Approximate values: calculated results with some random noise added.

For v_Si–H_i in zinc-blende silicon carbide (remark: v_Si–H_i can rearrange into a lower defect), the transition level below conduction band (0/-1) expected from approximate HSE06 hybrid DFT is -0.2 eV.
The approximate HSE06 hybrid DFT number for the transition level below conduction band (+2/+1) of Ge_Al–Ti_Al in wurtzite aluminum nitride (No. 186) is about 2.5 eV.
Entry for F_O–Sb_Ge in argutite (germanium dioxide): approximate r2SCAN meta-GGA lowest energy found relative to the nearest pair (charge +2, 3.35 Å apart) = -0.5 eV.
The conduction offset (film less substrate) obtained with approximate r2SCAN+rVV10 with HSE06 band edges for BaMgF4(010) (Cmc21) covered by Mg2NF(001) (I41/amd) is about -0.60 eV.
For a (10-11) Ru grain boundary containing one C atom in each of interstitial voids 2 and 3, the approximate LDA (VASP, on a learned potential's structure, mesh ang: 32) segregation energy per defect is about -0.4 eV.
